Neural-network predictions for real and hypothetical materials (not simulated directly):

Formula; Symmetry; Case; Method; Remark; Result
Ru3Co deposited on a-HfSiO4, interfacial oxygen 2 nm⁻²; -; -; ML-r²SCAN; a learned potential made the glass; rigid work of separation 1.10 J/m^2
Cr4N11; P-1, No. 2; neutral V_N center, in the nitrogen-rich limit; ML-r²SCAN; -; formation energy E_f 0.00 eV